Estimates, from a fitted model

The ML-estimated fundamental gap of K0.07Na0.93Cl has a value of 8.66 electronvolts.
Ni4Sb11.36Fe0.64 (Im-3) sample notes — ML-estimated longitudinal velocity should be 4.20 km·s⁻¹.
material=Al2Si2MgIn2O11, property=ML-estimated melting point, value=1954 K
If I recall correctly, CeSi2Pd has an ML-estimated Debye temperature of 310 K.
Ni0.1Mg0.9O, ML-estimated energy of formation: -2.88 eV/atom (RT)
For comparison, SnRbCl3 has an ML-estimated band-gap energy of 3.15 eV.
Thanks — so Sr2Cu0.45Mn2.55As2O2 has an ML-estimated Debye temperature of 315 K, right?
CuCdSeF / ML-estimated band gap E_g / 2.44 eV
Properties of Nb3Ca2LiO10
ML-estimated band gap: 4.4 eV
In addition, the ML-estimated thermal conductivity κ of BaPtSb2 is 12.2 W/(m K).
Regarding Tb4Te3S4, its ML-estimated band gap is 1.48 electron-volts.
A: I41/a WBiMoNaO8 has an ML-estimated low-frequency dielectric constant of 16.6.